ML estimates for known or invented materials (not calculations)

Q: What does ML-r2SCAN meta-GGA give for KAu(ClO3)4 (space group C2)?
A: The modulus of hydrostatic compression is 13 GPa.

Task: estimate the ML-r2SCAN meta-GGA result for tetragonal ZrVPd6 (space group P4/mmm, No. 123).
Answer: modulus of hydrostatic compression 182 GPa

Task: estimate the ML-r2SCAN meta-GGA result for PuPa3As5 (space group R-3).
Answer: modulus of hydrostatic compression 90 GPa

Q: What does ML-r2SCAN+rVV10 give for monoclinic CuHg2InSe4 (space group Cm, No. 8)?
A: The modulus of hydrostatic compression is 52 GPa.

Task: estimate the ML-r2SCAN meta-GGA result for tetragonal URh2Cu (space group P4/mmm, No. 123).
Answer: modulus of hydrostatic compression 185 GPa

Q: What does ML-r2SCAN meta-GGA give for La3UO6Cl3 (space group P63/m)?
A: The modulus of hydrostatic compression is 84 GPa.

Q: What does ML-r2SCAN meta-GGA give for Cs3Rb3Bi2O8 (space group P-1)?
A: The modulus of hydrostatic compression is 28 GPa.

Q: What does ML-r2SCAN+rVV10 give for tetragonal BaCdBi2 (space group I4/mmm, No. 139)?
A: The modulus of hydrostatic compression is 35 GPa.

Q: What does ML-r2SCAN meta-GGA give for tetragonal Co2WGa (space group P4/mmm, No. 123)?
A: The modulus of hydrostatic compression is 198 GPa.

Q: What does ML-r2SCAN+rVV10 give for triclinic EuHgSnO4 (space group P-1, No. 2)?
A: The modulus of hydrostatic compression is 92 GPa.

Task: estimate the ML-r2SCAN+rVV10 result for MgCdS2 (space group R3m).
Answer: modulus of hydrostatic compression 61 GPa

Q: What does ML-r2SCAN meta-GGA give for rhombohedral Zr6N5 (space group R-3m, No. 166)?
A: The modulus of hydrostatic compression is 229 GPa.

Q: What does ML-r2SCAN meta-GGA give for tetragonal ZrNi2Pd (space group P4/mmm, No. 123)?
A: The modulus of hydrostatic compression is 188 GPa.

Q: What does ML-r2SCAN meta-GGA give for Mg4Zr4Co2Ni (space group P-3m1)?
A: The modulus of hydrostatic compression is 77 GPa.

Q: What does ML-r2SCAN meta-GGA give for cubic Sr3Ca6Mg7Ag6Pd (space group Fm-3m, No. 225)?
A: The modulus of hydrostatic compression is 34 GPa.

Q: What does ML-r2SCAN meta-GGA give for monoclinic La8Tb15Mg3In11Ir (space group C2/m, No. 12)?
A: The modulus of hydrostatic compression is 49 GPa.

Q: What does ML-r2SCAN meta-GGA give for orthorhombic Sr2GeTe3F2 (space group Pnma, No. 62)?
A: The modulus of hydrostatic compression is 37 GPa.

Q: What does ML-r2SCAN+U give for triclinic Na2YMn4AuF22 (space group P-1, No. 2)?
A: The modulus of hydrostatic compression is 29 GPa.

Task: estimate the ML-r2SCAN+U result for Ba2(VO4)Cl (space group P21/m).
Answer: modulus of hydrostatic compression 51 GPa

Q: What does ML-r2SCAN meta-GGA give for tetragonal MgSi4Zn8 (space group I4/mmm, No. 139)?
A: The modulus of hydrostatic compression is 78 GPa.

Q: What does ML-r2SCAN meta-GGA give for LaZn3HgP5 (space group C2)?
A: The modulus of hydrostatic compression is 69 GPa.

Task: estimate the ML-r2SCAN meta-GGA result for cubic Zr4Ga2N (space group Fd-3m, No. 227).
Answer: modulus of hydrostatic compression 142 GPa

Q: What does ML-r2SCAN meta-GGA give for tetragonal Y2AgZn4Al3 (space group P-4m2, No. 115)?
A: The modulus of hydrostatic compression is 85 GPa.

Task: estimate the ML-r2SCAN meta-GGA result for LaZn4In3 (space group P-3).
Answer: modulus of hydrostatic compression 62 GPa

Q: What does ML-r2SCAN meta-GGA give for monoclinic Ca3ScTa3P8 (space group P21/m, No. 11)?
A: The modulus of hydrostatic compression is 89 GPa.

Q: What does ML-r2SCAN+U give for Tl3MoF6 (space group C2/m)?
A: The modulus of hydrostatic compression is 30 GPa.

Q: What does ML-r2SCAN meta-GGA give for tetragonal Li2Ti3CrCu21S20 (space group I-42m, No. 121)?
A: The modulus of hydrostatic compression is 76 GPa.

Task: estimate the ML-r2SCAN meta-GGA result for orthorhombic Rh3Ni2Pd (space group Cmmm, No. 65).
Answer: modulus of hydrostatic compression 220 GPa

Q: What does ML-r2SCAN+rVV10 give for tetragonal In4As3Se (space group I-42m, No. 121)?
A: The modulus of hydrostatic compression is 52 GPa.

Task: estimate the ML-r2SCAN meta-GGA result for monoclinic LaAu3Si (space group Cm, No. 8).
Answer: modulus of hydrostatic compression 100 GPa

Q: What does ML-r2SCAN meta-GGA give for monoclinic HfFe4Re (space group P21, No. 4)?
A: The modulus of hydrostatic compression is 185 GPa.

Q: What does ML-r2SCAN+rVV10 give for cubic Ca6Tl2NF (space group Fm-3m, No. 225)?
A: The modulus of hydrostatic compression is 45 GPa.